Output of a DFT surrogate (not simulated directly).

Pt3Zn8 (C2/m) / ML-r2SCAN meta-GGA / C12: 127 GPa